Estimates from a network trained on simulations for possibly hypothetical materials (not calculations):

cubic CaS(100)/α-SrTa2O6(100) heterojunction; ML-r2SCAN+rVV10 with HSE06 band edges; valence band offset of CaS with respect to SrTa2O6: 2.88 eV